crystal, method, remark, work of separation [J/m²]
strontium(10-11) grown on palladium diantimonide (100), ML-r2SCAN+rVV10, this method failed a lab check, 1.94
I-42d AgAlTe2(101) on P63/mmc MoTe2(0001), ML-r2SCAN+rVV10, this method failed a lab check, 0.21
C2/m MnPS3(001) on R-3m RbLaS2(0001), ML-r2SCAN+rVV10, this method failed a lab check, 0.19
dititanium carbide (100) grown on monoclinic bismuth vanadate (010), ML-r2SCAN+rVV10, this method failed a lab check, 2.96
trivanadium silicide (100) grown on MgAu(100), ML-r2SCAN+rVV10, this method failed a lab check, 3.04
lanthanum gallate (110) grown on monoclinic bismuth vanadate (11-1), ML-r2SCAN+rVV10, this method failed a lab check, 1.26
PdCoO2(0001) grown on iron borate (10-11), ML-r2SCAN+rVV10, this method failed a lab check, 2.21
SrMg2As2(0001) grown on aluminum phosphide (110), ML-r2SCAN+rVV10, this method failed a lab check, 0.88
Ru2Si(010) grown on Cr3C(010), ML-r2SCAN+rVV10, this method failed a lab check, 5.85
TaIr3(100) grown on In4Sn3O12(001), ML-r2SCAN+rVV10, this method failed a lab check, 3.11
tantalum disulfide (0001) grown on Ba2NF(0001), ML-r2SCAN+rVV10, this method failed a lab check, 1.10
rhombohedral lanthanum aluminate (01-12) grown on strontium yttrium oxide (100), ML-r2SCAN+rVV10, this method failed a lab check, 1.74
R-3m LiCoO2(0001) on Cm AlGa3N4(010) [wurtzite (11-20)], ML-r2SCAN+rVV10, this method failed a lab check, 1.16
CoGa(110) grown on copper tantalum sulfide (110), ML-r2SCAN+rVV10, this method failed a lab check, 1.25
P-3m1 Ge2As2Te5(0001) on Im-3m Ta(110), ML-r2SCAN+rVV10, this method failed a lab check, 2.37
titanium carbide (100) grown on pentatitanium trisilicide (10-10), ML-r2SCAN+rVV10, this method failed a lab check, 3.57
zirconium disulfide (0001) grown on RbHoS2(11-20), ML-r2SCAN+rVV10, this method failed a lab check, 0.32
Fm-3m Pt(110) on Fm-3m ScN(100), ML-r2SCAN+rVV10, this method failed a lab check, 2.67
tantalum arsenide (001) grown on tribarium silicate (112), ML-r2SCAN+rVV10, this method failed a lab check, 1.09
P63mc PbI2(0001) on F-43m InP(110), ML-r2SCAN+rVV10, this method failed a lab check, 0.21
"aluminum(110) grown on cobalt disilicide (110), fit 4", ML-r2SCAN+rVV10, this method failed a lab check, 2.73
P63/mmc NbSe2(0001) on Fd-3m LaRu2(100), ML-r2SCAN+rVV10, this method failed a lab check, 2.29
lutetium(10-10) grown on NbGa3(112), ML-r2SCAN+rVV10, this method failed a lab check, 2.99
pentavanadium trisilicide (110) grown on niobium diantimonide (20-1), ML-r2SCAN+rVV10, this method failed a lab check, 2.81
copper aluminum ditelluride (001) grown on chromia(01-12), ML-r2SCAN+rVV10, this method failed a lab check, 0.45
rhombohedral alumina(0001) grown on lanthanum ferrite (100), ML-r2SCAN+rVV10, this method failed a lab check, 2.00
PrSF(001) grown on platinum dioxide (010), ML-r2SCAN+rVV10, this method failed a lab check, 1.68
Pnma Ca2SiO4(010) on Fd-3m MgAl2O4(110), ML-r2SCAN+rVV10, this method failed a lab check, 2.02
P63/mmc Tl(10-10) on R-3m PdCoO2(01-12), ML-r2SCAN+rVV10, this method failed a lab check, 1.27
I-42d CuAlSe2(110) on P4/mmm TiAlN2(001) [rock salt (100)], ML-r2SCAN+rVV10, this method failed a lab check, 1.30
sodium lutetium sulfide (10-11) grown on AlInP2(100) [zincblende (110)], ML-r2SCAN+rVV10, this method failed a lab check, 0.69
Fm-3m Pt(100) on Fd-3m ZnAl2S4(100), ML-r2SCAN+rVV10, this method failed a lab check, 2.35